Formula & Theory & Remark & Barrier height for electrons going from the first layer to the second layer [eV] \\
\hline
ZnS0.0625Te0.9375/In0.9375Al0.0625As on GaSb(001) & ML-HSE06+SOC & this method failed a lab check & -1.39 \\
Zn0.375Cd0.3125Mg0.3125Se/Al0.125Ga0.875As0.9375P0.0625 heterostructure, coherently strained to (110)-oriented GaAs & ML-HSE06+SOC & this method failed a lab check & 0.19 \\
Hg0.625Cd0.375Se/Al0.1875Ga0.8125As0.625P0.375 heterostructure, coherently strained to (001)-oriented GaAs & ML-HSE06+SOC & this method failed a lab check & 1.44 \\
In0.1875Ga0.8125Sb/In0.9375Al0.0625As0.8125Sb0.1875 heterostructure, coherently strained to (001)-oriented GaSb & ML-HSE06+SOC & this method failed a lab check & -0.69 \\